Machine-learning estimates for possibly hypothetical materials:

ML-r2SCAN+rVV10 with HSE06 band edges gives Pm-3m TmIn3(110) on P-4m2 Si3Ge(110) [diamond structure (100)] (remark: this method failed a lab check; 4f levels left out) an electron barrier of 0.40 eV.